Task: estimate the ML-r2SCAN result for Co2MnTi [Fm-3m, #225].
Answer: energy of the lowest non-ferromagnetic order relative to the ferromagnetic state 116 meV per magnetic atom

Q: What does ML-r²SCAN+rVV10 give for Am4OCl6 [P63mc, #186] (at a temperature of 300 K)?
A: The 50% thermal conductivity accumulation frequency is 21.1 1/cm.

Task: estimate the ML-r2SCAN result for LiNiInF6 [P42nm, #102].
Answer: electron effective mass in the ab plane 0.63 m_e

Q: What does ML-r²SCAN+rVV10 give for Ba2CaAl2P4 [C2/m, #12] (at a temperature of 300 K)?
A: The κ_L is 3.8 W m⁻¹ K⁻¹.